Predictions of a model fitted to DFT for possibly hypothetical materials (not calculations)

| Compound | Theory | Remark | Valence band step from the second layer to the first layer [eV] |
|---|---|---|---|
| Ba0.5Pb0.5TiO3/SrSnO3 interface, pseudomorphic on K0.5Na0.5TaO3(001) | an ML model of a dielectric-dependent hybrid + SOC | this method failed a lab check | 1.7 |